Q: What does ML-r2SCAN+rVV10 with HSE06 band edges give for Ag(111)/ML WSe2 (remark: this method failed a lab check)?
A: The n-type Schottky barrier height is 0.5 eV.

Q: What does ML-r2SCAN+rVV10 with HSE06 band edges give for monolayer arsenene on IrO2(110) (remark: this method failed a lab check)?
A: The n-type Schottky barrier height is 0.7 eV.